Estimates for ideal, clean interfaces

Within estimated r2SCAN+rVV10, hexagonal Pd2Ge(10-10)/cubic Ir(110) is found to have an interface separation energy of 4.06 J/m2.
Within estimated r2SCAN+rVV10, Cmce KO(010) on I4/mmm Ca4As2O(001) is found to have an interface separation energy of 1.03 J/m2.
Within estimated r2SCAN+rVV10, wurtzite-derived Mg2PN3(100)/orthorhombic SiS2(100) is found to have an interface separation energy of 0.33 J/m2.
Within estimated r2SCAN+rVV10, La(111) on SnO2(110) (remark: this method failed a lab check: a work of adhesion's change between two substrates) is found to have a work of interfacial separation per unit area of 3.16 J/m2.